Ba2BeMg3P4 (space group P-3m1), (02-21) surface by ML-DFT-r2SCAN => r²SCAN ΔE_ads(C) 4.01 eV